## RaLa2PtO5 [P4/mbm]
ML-r2SCAN shifted to the HSE06 gap results
ordinary index n_o at 589 nm (E ⊥ c): 2.27

## SrMg2As2 [P-3m1]
ML-r2SCAN+rVV10 shifted to the HSE06 gap results
ordinary index n_o at 589 nm (E ⊥ c): 3.10

## CsK4MnV2Cl11 [R3m]
ML-r2SCAN+U+rVV10 shifted to the HSE06 gap results
ordinary index n_o at 589 nm (E ⊥ c): 1.71

## thallium aluminum molybdate [P-3m1]
ML-r2SCAN shifted to the HSE06 gap results
ordinary index n_o at 589 nm (E ⊥ c): 1.97

## MgRhSO6 [P42nm]
ML-r2SCAN+U shifted to the HSE06 gap results
ordinary index n_o at 589 nm (E ⊥ c): 2.01

## KTeF6 [R-3m]
ML-r2SCAN shifted to the HSE06 gap results
ordinary index n_o at 589 nm (E ⊥ c): 1.50

## Rb3SBrCl6 [P3m1]
ML-r2SCAN+rVV10 shifted to the HSE06 gap results
ordinary index n_o at 589 nm (E ⊥ c): 1.98

## CsK2Br3 [P-3m1]
ML-r2SCAN+rVV10 shifted to the HSE06 gap results
ordinary index n_o at 589 nm (E ⊥ c): 1.64

## BaPb2(PO4)2 [R-3m]
ML-r2SCAN shifted to the HSE06 gap results
ordinary index n_o at 589 nm (E ⊥ c): 1.97

## Nb3IBr7 [P3m1]
ML-r2SCAN+rVV10 shifted to the HSE06 gap results
ordinary index n_o at 589 nm (E ⊥ c): 2.47

## ZnPbSn2O6 [R3]
ML-r2SCAN+U shifted to the HSE06 gap results
ordinary index n_o at 589 nm (E ⊥ c): 2.22

## Tl3PbAl7S13 [R3c]
ML-r2SCAN shifted to the HSE06 gap results
ordinary index n_o at 589 nm (E ⊥ c): 2.37

## CsPuCl6 [P-31c]
ML-r2SCAN+rVV10 shifted to the HSE06 gap results
ordinary index n_o at 589 nm (E ⊥ c): 1.99

## CaSi4O9 [P-6c2]
ML-r2SCAN shifted to the HSE06 gap results
ordinary index n_o at 589 nm (E ⊥ c): 1.61

## K2UI2Cl4 [I4/mmm]
ML-r2SCAN+U shifted to the HSE06 gap results
ordinary index n_o at 589 nm (E ⊥ c): 1.76

## K2MgBe2F8 [R-3m]
ML-r2SCAN+rVV10 shifted to the HSE06 gap results
ordinary index n_o at 589 nm (E ⊥ c): 1.38

## AgSrTeBr [R3m]
ML-r2SCAN+rVV10 shifted to the HSE06 gap results
ordinary index n_o at 589 nm (E ⊥ c): 2.46

## ordered K0.5Li0.5HgBr3 [R-3]
ML-r2SCAN+rVV10 shifted to the HSE06 gap results
ordinary index n_o at 589 nm (E ⊥ c): 2.02

## Nd3NiGaS7 [P63]
ML-r2SCAN shifted to the HSE06 gap results
ordinary index n_o at 589 nm (E ⊥ c): 2.62

## BaB2S4 [R-3c]
ML-r2SCAN+rVV10 shifted to the HSE06 gap results
ordinary index n_o at 589 nm (E ⊥ c): 2.29

## BAgMnPo2 [I-4m2]
ML-r2SCAN shifted to the HSE06 gap results
ordinary index n_o at 589 nm (E ⊥ c): 3.99

## ordered Cs0.5Na0.5YS2 [P-6m2]
ML-r2SCAN+rVV10 shifted to the HSE06 gap results
ordinary index n_o at 589 nm (E ⊥ c): 2.26

## FeCoCl4 [P31m]
ML-r2SCAN+U+rVV10 shifted to the HSE06 gap results
ordinary index n_o at 589 nm (E ⊥ c): 1.94

## K8CeO6 [R-3]
ML-r2SCAN shifted to the HSE06 gap results
ordinary index n_o at 589 nm (E ⊥ c): 1.78

## KLaSiS4 [I-4]
ML-r2SCAN+rVV10 shifted to the HSE06 gap results
ordinary index n_o at 589 nm (E ⊥ c): 2.26

## Fr2CsAs [P63/mmc]
ML-r2SCAN+rVV10 shifted to the HSE06 gap results
ordinary index n_o at 589 nm (E ⊥ c): 2.22

## SrMo2O4 [I41/amd]
ML-r2SCAN+U shifted to the HSE06 gap results
ordinary index n_o at 589 nm (E ⊥ c): 2.31

## CaCdS2 [I41/amd]
ML-r2SCAN shifted to the HSE06 gap results
ordinary index n_o at 589 nm (E ⊥ c): 2.52

## ordered MgSn0.5Ge0.5P2 [I-42d]
ML-r2SCAN shifted to the HSE06 gap results
ordinary index n_o at 589 nm (E ⊥ c): 3.24

## LiTi2PaO8 [I-4m2]
ML-r2SCAN shifted to the HSE06 gap results
ordinary index n_o at 589 nm (E ⊥ c): 2.19

## M-type hexaferrite CaFe12O19
ML-r2SCAN+U shifted to the HSE06 gap results
ordinary index n_o at 589 nm (E ⊥ c): 2.41

## Cd4O2SeS [I-42m]
ML-r2SCAN+rVV10 shifted to the HSE06 gap results
ordinary index n_o at 589 nm (E ⊥ c): 2.49